BaNiSbOSe₂ (P2₁/m, No. 11), Ni vacancy diffusion, ion charge: 1, path: the easiest / ML-HSE06 on a learned potential's paths / migration energy barrier 0.81 eV
ordered HgTe₀.₂₅Se₀.₇₅ (I4/mcm, No. 140) / ML-r2SCAN+rVV10 / estimated band gap E_g 0.00 eV
Ba₂BeN₂ (I4/mmm, No. 139), Hᵢ / ML-r2SCAN with HSE06 band edges (remark: further charges may be stable) / (1+/0) level relative to the valence band maximum 1.57 eV
amorphous (Y₂O₃)₀.₃₀₄(SiO₂)₀.₃₉₁(P₂O₅)₀.₁₄₅(TiO₂)₀.₁₅₉ / ML-DFT (r2SCAN) (remark: a learned potential made the glass) / static relative permittivity 11.2
amorphous Si₂₆Te₄₀Se₃₄ / ML-r2SCAN with HSE06's shift (remark: a learned potential made the glass; this method failed a lab check) / estimated Tauc gap 1.34 eV
Ba₂₀Rh₅Ir₇O₄₄ (Pm, No. 6), Rh_Ir + Ir_Rh antisite pair, charge: 0 / ML-DFT (r2SCAN) / site-exchange energy for two neighboring atoms -0.21 eV
Ag₂Te₃O₈ (P1̄, No. 2) / ML-DFT (r2SCAN) / conduction-band effective mass 1.34 m_e
Sr4AsPBr2 (P21) / ML-r2SCAN+rVV10 / hole effective mass 2.89 m_e
S₁₃H₁₀CuBr₂O₄ (P2₁, No. 4) / ML-hybrid DFT (HSE06) / estimated band gap E_g 2.52 eV
RbKSrBr₂Cl₂ (P2₁/c, No. 14) / ML-DFT (r2SCAN) / electronic contribution to the dielectric constant from r2SCAN 2.43
RbMgAlP₂ (P2/c, No. 13) / ML-DFT (r2SCAN) / shear modulus 24.7 GPa
Li₈Sc₁₄Cu₃Pd₆Ru₆ (R3̄m, No. 166) / ML-DFT (r2SCAN) / shear modulus 37.7 GPa
amorphous As₂₁Te₂₃S₅₆ / an ML model of a learned potential / density 3.63 g/cc
junction between InP and AlP₀.₆₂₅As₀.₃₇₅ on InP(110) / ML-HSE06 + SOC (remark: this method failed a lab check) / valence band lineup (InP measured from AlAs₀.₃₇₅P₀.₆₂₅) 0.06 eV
PmGdUNi₃Sn₃ (Fmm2, No. 42) / ML-DFT (r2SCAN) / shear modulus 47.8 GPa
BaGe(PO₄)₂(112̄) slab (C2/m, No. 12) / ML-DFT (r2SCAN) / ionisation energy 7.62 eV